Within ML-r2SCAN+rVV10 with HSE06 band edges, the cubic RbI(100)/hexagonal CaP(10-10) interface, fit 2 is found to have a valence band offset ΔE$_{v}$ (positive if lower in CaP) of -3.6 eV. the cubic PrN(100)/orthorhombic MoO$_{3}$(100) interface was studied in ML-r2SCAN+rVV10 with HSE06 band edges (remark: 4f levels left out), where its valence band offset ΔE$_{v}$ (positive if lower in MoO$_{3}$) equals 2.6 eV. trigonal La$_{2}$O$_{3}$(0001)/cubic HfN(100) was studied in ML-r2SCAN+rVV10 (remark: this method failed a lab check), where its W$_{sep}$ equals 1.7 J m⁻². ordered HgTe$_{0.75}$Se$_{0.25}$ (P-4m2) was studied in ML-r2SCAN+rVV10, where its plasma energy ħω_p equals 0.4 eV. Ga and Ge on each other's sites in Co2Ga2Ge (P-3m1) (charge: 0) was studied in ML-r²SCAN, where its formation energy of a pair of neighbouring anti-site defects equals 0.1 eV. Within ML-r2SCAN+rVV10, amorphous La72Al16B8Y4 oxide (remark: a learned potential made the glass) is found to have a density of 5.7 g/cm3. amorphous 43.8Bi$_{2}$O$_{3}$–43.8ZrO$_{2}$–12.5Ta$_{2}$O$_{5}$ (mol%) was studied in ML-r2SCAN+rVV10 (remark: a learned potential made the glass), where its density equals 7.7 g/cm3. Within ML-r²SCAN, NbMoB$_{4}$ (P6/mmm) is found to have an elastic shear modulus of 209 GPa.